Estimated by a model fitted to DFT

Compound	Symmetry	System	Functional	Result
wurtzite GaN	-	Hf_Ga-Ni_Ga complex	estimated HSE06	complex binding energy with E_F at the conduction band's bottom 0.47 eV
alpha-Al2O3	R-3c	one Ni atom in an interstitial position and substitutional N on the O site on neighbouring sites	surrogate HSE06	complex binding energy for total charge -1 0.43 eV
HfZrO4	Pc	N on O's site next to a vacancy of Hf, an ordered alloy	estimated HSE06	binding energy of the pair in charge state +1 4.99 eV
cassiterite (SnO2)	-	complex of the Cl_O substitutional defect and an extra F atom between lattice sites at nearest-neighbour separation	estimated HSE06	binding energy (positive if they attract) (Cl_O(+1) + F_i(-1) → Cl_O–F_i(0)) 0.82 eV
baddeleyite-type HfO2	-	one Sn atom in place of a host Hf atom and the Na_i defect on neighbouring sites	estimated HSE06	complex binding energy for total charge +1 0.19 eV
alpha-quartz SiO2	-	pair made of a vanadium interstitial defect and Se incorporated on the O sublattice	estimated HSE06	binding energy for Se_{O}^{0} + vanadium_{i}^{0} ⇌ (Se_{O}–vanadium_{i})^{0} (energy released on pairing) 0.65 eV
4H-SiC	-	complex of the F-on-Si substitution and Be occupying one C site at nearest-neighbour separation	ML-predicted HSE06	binding energy (positive if they attract) (Fermi level at the conduction band's bottom) 1.68 eV
InGaZnO4	P2/m	complex of phosphorus in place of one zinc atom and an Y_Zn substitution, an ordered alloy	estimated HSE06	binding energy (positive if they attract) (P_Zn(+1) + Y_Zn(+1) → P_Zn–Y_Zn(+2)) -0.02 eV
rutile GeO2	-	Mg_Ge-Ni_Ge pair	ML-estimated HSE06	energy gain upon Mg_Ge(-2) + Ni_Ge(0) → Mg_Ge–Ni_Ge(-2) 0.42 eV
cubic Y2O3	-	vacancy of O next to interstitial Cl	estimated HSE06	binding energy for E_F pinned at mid-gap 2.2 eV
beta-Ga2O3	C2/m	one Ca atom in place of a host Ga atom directly beside the Ga monovacancy	ML-predicted HSE06	binding energy of the -2 complex 0.02 eV
diamond cubic Si	-	one Cl atom in an interstitial position with Ag at a site normally held by Si as its nearest neighbour	ML-predicted HSE06	binding energy at E_F = the valence band's top 0.71 eV
zinc-blende GaAs	-	C at a site normally held by As immediately neighbouring Sr occupying one Ga site	ML-HSE06	binding energy (positive if they attract) (Fermi level at the valence band's top) 0.76 eV
wurtzite AlN	-	O substituting for N directly beside O at a site normally held by N	ML-HSE06	equilibrium binding energy at the conduction band's bottom 0.33 eV
zinc-blende SiGe	-	one Pt atom in place of a host Ge atom as a nearest neighbour of the O_i defect, an ordered alloy	ML-HSE06	binding energy of the -1 complex 0.54 eV
2H-MoS2	-	Ta on the Mo sublattice paired with an interstitial Ni atom at nearest-neighbour distance	surrogate HSE06	fixed-charge binding energy for Ta_Mo(-1) + Ni_i(0) → Ta_Mo–Ni_i(-1) 0.1 eV
diamond	-	Cu at a C site next to interstitial C	estimated HSE06	equilibrium binding energy at the valence band's top 5.81 eV
monoclinic ZrO2	-	Nb_Zr-Cr_i complex	estimated HSE06	binding energy of the complex formed via Nb_Zr(+1) + Cr_i(+3) → Nb_Zr–Cr_i(+4) -0.41 eV
orthorhombic Si2N2O	-	complex of Li replacing a Si atom and a missing Si atom	ML-estimated HSE06	binding energy (Fermi level at the conduction band's bottom) -4.55 eV
ZB InP	-	complex of a F atom occupying a P site and Zn substituting for In	ML-predicted HSE06	fixed-charge binding energy (q = -1) 0.36 eV
zinc-blende AlAs	-	Ga_As-N_As complex	ML-estimated HSE06	binding energy for Ga_As(0) + N_As(0) → Ga_As–N_As(0) 0.36 eV
bixbyite In2O3	Ia-3	chlorine substituting for oxygen beside a carbon atom occupying an indium site	ML-estimated HSE06	binding energy (positive if they attract) (C_In(+2) + Cl_O(+1) → C_In–Cl_O(+3)) 0.25 eV
ZnTe	F-43m	Al on Zn's site next to Lu on Zn's site	ML-HSE06	energy released by the reaction Al_Zn(+1) + Lu_Zn(+1) → Al_Zn–Lu_Zn(+2) -0.19 eV
cubic BN	-	nearest-neighbor pair of interstitial Li and C in place of one B atom	ML-HSE06	neutral complex dissociation energy 3.18 eV